Task: estimate the ML-r2SCAN+rVV10 result for SrCl₂(111) [Fm3̄m] with a Nb₂AlC(0001) [P6₃/mmc] overlayer (remark: this method failed a lab check).
Answer: work of separation 0.79 J/m²

Q: What does ML-r2SCAN+rVV10 give for MgGeN₂(010) [Pna2₁] with a Bi₂O₂Se(112) [I4/mmm] overlayer (remark: this method failed a lab check)?
A: The work of separation is 1.11 J/m².

Task: estimate the ML-r2SCAN+rVV10 result for V₃B₂(100) [P4/mbm] with a K₂Pt(110) [Fm3̄m] overlayer (remark: this method failed a lab check).
Answer: work of separation 2.34 J/m²

Q: What does ML-r2SCAN+rVV10 give for Cmce Ga(001) on I4mm BaSrTi2O6(100) [perovskite (110)], fit 2 (remark: this method failed a lab check)?
A: The work of separation is 0.90 J/m².

Q: What does ML-r2SCAN+rVV10 give for Ta₄N₅(001) [I4/m] with a Mo(110) [Im3̄m] overlayer (remark: this method failed a lab check)?
A: The work of separation is 3.51 J/m².

Q: What does ML-r2SCAN+rVV10 give for BiOCl(001) [P4/nmm] with a Ta₂N(0001) [P3̄1m] overlayer (remark: this method failed a lab check)?
A: The work of separation is 1.23 J/m².

Task: estimate the ML-r2SCAN+rVV10 result for ThOTe(001) [P4/nmm] with a FeP₂(010) [Pnnm] overlayer (remark: this method failed a lab check).
Answer: work of separation 0.42 J/m²

Q: What does ML-r2SCAN+rVV10 give for RbCaF₃(100) [Pm3̄m] with a RuTe₂(100) [Pa3̄] overlayer (remark: this method failed a lab check)?
A: The work of separation is 0.31 J/m².